According to ML-HSE06, monoclinic RbCaNbS<sub>4</sub> (space group P2<sub>1</sub>/m) has an estimated band gap of 3.05 eV.
At the ML-G0W0 with spin-orbit coupling level, orthorhombic cesium selenide (space group Pnma) shows an estimated band gap of 3.59 eV.
At the ML-HSE06 level, orthorhombic V<sub>16</sub>MgSe<sub>15</sub> (space group Fmm2) shows an estimated band gap of 1.65 eV.
At the ML-HSE06 level, orthorhombic Cs<sub>3</sub>NaTe<sub>2</sub> (space group Pmn2<sub>1</sub>) shows an estimated band gap of 2.56 eV.